Surrogate-model predictions

1. F-43m ZnS(110) on Cmc21 Zn2PN3(100): estimated r2SCAN+rVV10 work of separation 0.7 J/m²
2. Fm-3m Pd(110) on P63/mcm Zr5Ge3(10-10): estimated r2SCAN+rVV10 work of separation 4.9 J/m²
3. Pd(001) on a GeO2(0001) (quartz structure) substrate: estimated r2SCAN+rVV10 (remark: this method failed a lab check: a work of adhesion's change between two substrates) work of separation 0.5 J/m²
4. HoMg(110) [Pm-3m]/Nb2AlC(0001) [P63/mmc] stack: estimated r2SCAN+rVV10 work of separation 3.2 J/m²